Machine-learning estimates, not calculations

When tetragonal CuAl2 (110) on top of trigonal CaMg2Bi2 (10-11) is calculated with estimated r2SCAN+rVV10 (remark: this method failed a lab check: work of separation), the ideal work of separation (W_sep) is 1.06 J/m^2. We ran estimated r2SCAN+rVV10 on cubic CuS2 (110) on top of monoclinic Pt3Si (10-1) and found that its ideal work of separation (W_sep) is 1.67 J/m^2. We ran estimated r2SCAN+rVV10 on tetragonal Ta2Si (101) on top of hexagonal NbN (10-11) and found that its ideal work of separation (W_sep) is 4.32 J/m^2. When hexagonal CdBr2 (0001) on top of hexagonal GaN (10-10) is calculated with estimated r2SCAN+rVV10, the ideal work of separation (W_sep) is 0.3 J/m^2. We ran estimated r2SCAN+rVV10 on rhombohedral PdCoO2 (01-12) on top of tetragonal Ga2Te5 (100) (remark: this method failed a lab check: work of separation) and found that its ideal work of separation (W_sep) is 0.6 J/m^2. When cubic TiIr3 (110) on top of cubic CuAu3 (110) is calculated with estimated r2SCAN+rVV10, the ideal work of separation (W_sep) is 4.35 J/m^2. We ran estimated r2SCAN+rVV10 on Be (0001) on top of CuAl2-type Ta2Si (101) (remark: this method has passed no lab check, and failed one on pairs that react) and found that its separation work is 3.59 J/m^2. When R-3 Mo3Te4(10-11) on P4/mmm MnGa(001) is calculated with estimated r2SCAN+rVV10, the ideal work of separation (W_sep) is 1.79 J/m^2. We ran estimated r2SCAN+rVV10 on tetragonal W5Si3 (100) on top of orthorhombic CrB (111) and found that its ideal work of separation (W_sep) is 3.04 J/m^2. We ran estimated r2SCAN+rVV10 on trigonal Ta2N (10-10) on top of orthorhombic NiSi (001) and found that its ideal work of separation (W_sep) is 3.96 J/m^2. We ran estimated r2SCAN+rVV10 on I4/mcm Ba3TiS5(001) on Fm-3m MgSe(100) and found that its ideal work of separation (W_sep) is 0.53 J/m^2. When cubic Rh2P (100) on top of orthorhombic Sb2S3 (101) is calculated with estimated r2SCAN+rVV10 (remark: this method failed a lab check: work of separation), the ideal work of separation (W_sep) is 2.9 J/m^2.